Values estimated by a neural network for known or invented materials

Calculations on amorphous As10Hf62P28 with ML-r²SCAN+rVV10 (remark: a learned potential made the glass) yield an E of 142 GPa.
Calculations on monoclinic RbSeO2F (space group P2_1/m) with ML-HSE06 hybrid DFT yield an optical dielectric constant of 2.41.
With ML-HSE06 hybrid DFT, we obtain for the (311) face of cubic La2CaO4 (space group Fd-3m) (from the bulk band edges) an IP of 5.03 eV.
With ML-r2SCAN meta-GGA, we obtain for hexagonal Ti2Cu3LiO6 (space group P6_3/mcm) a bulk modulus K of 135 GPa.
With ML-HSE06 hybrid DFT, we obtain for interstitial H in TlLaSe2 (space group P63/mmc) (remark: further charges may be stable) a (0/+1) thermodynamic transition level above the valence band edge of 0.68 eV.
With ML-r²SCAN+rVV10 with HSE06 band edges, we obtain for an In(110) [I4/mmm] contact to SnO2(100) [P4_2/mnm], coincidence cell 2 (remark: this method failed a lab check) a Schottky barrier to the conduction band of -0.46 eV.
With ML-r²SCAN with HSE06 band edges, we obtain for a substitutional aluminum impurity at the magnesium site in tetragonal MgF2 (space group P4_2/mnm) (in the growth limit that most favours this defect) (remark: further charges may be stable) a formation energy with the Fermi level at midgap of -1.53 eV.
Calculations on tetragonal Sn2ZnAgSr (space group I-4m2) with ML-r2SCAN meta-GGA yield a bulk modulus K of 54 GPa.
Calculations on monoclinic Pd3Ca2O8 (space group C2/m) with ML-r²SCAN+U yield a bulk modulus K of 130 GPa.
Calculations on largely disordered Ir3Co on a-HfO2, interfacial oxygen 4.5 nm⁻² with ML-r2SCAN meta-GGA (remark: a learned potential made the glass) yield a rigid work of separation of 1.97 J m⁻².
With ML-r²SCAN with HSE06's shift, we obtain for amorphous La0.46Zr0.36Hf0.18OxNy (N/(N+O) = 0.5) (remark: a learned potential made the glass; this method failed a lab check) a predicted Tauc band gap of 3.01 eV.
With ML-r2SCAN meta-GGA, we obtain for Ga4Pd5Au (space group P4/mmm) a ΔE_f of -0.51 eV atom⁻¹.
With ML-r²SCAN+rVV10, we obtain for amorphous Al0.55B0.37W0.08O1.62 (remark: a learned potential made the glass) a density (d) of 3.21 g/cc.
With ML-HSE06, on the structure from r²SCAN+rVV10, we obtain for orthorhombic GeO (space group Pnma) an electronic contribution to the relative permittivity at the HSE06 level of 6.06.
Calculations on amorphous Sb17Ga9Te62S12 with ML-r²SCAN+D3 (remark: a learned potential made the glass) yield an energy of formation of -0.09 eV atom⁻¹.
Calculations on the (010) face of orthorhombic SrNa2GeS4 (space group Fmm2) with ML-r2SCAN meta-GGA yield a hydrogen adsorption energy calculated with the r²SCAN functional of 1.12 eV.
Calculations on monoclinic Sr5Y4Al5GeMo (space group Pm) with ML-r2SCAN meta-GGA yield a plasma frequency of 1.52 eV.
Calculations on the (110) face of cubic GaCo4CuS8 (space group F-43m) (from the bulk band edges) with ML-r2SCAN meta-GGA yield an IP of 5.71 eV.
Calculations on amorphous Si64Ti22H8O6 at 2.242 g/cm³ with ML-r²SCAN+rVV10 (remark: a learned potential made the glass) yield an E of 114 GPa.
With ML-r2SCAN meta-GGA, we obtain for tetragonal MnZr7Ge2C6 (space group P4/mmm) a predicted bandgap of 0.00 eV.
Calculations on Ta5Ge6W5N2 (space group Pm) with ML-r2SCAN meta-GGA yield a plasma frequency of 3.01 eV.
With ML-r²SCAN+rVV10 with HSE06 band edges, we obtain for single-layer h-BN on a Pt(110) electrode (remark: this method failed a lab check) a Schottky barrier to the conduction band of 2.89 eV.
Calculations on monoclinic Ti4CrF8 (space group C2/m) with ML-HSE06 hybrid DFT yield a predicted bandgap of 1.22 eV.
Calculations on amorphous Si0.73Ta0.27OxNy (N/(N+O) = 0.23) with ML-r2SCAN meta-GGA (remark: a learned potential made the glass) yield an energy of formation of -2.40 eV atom⁻¹.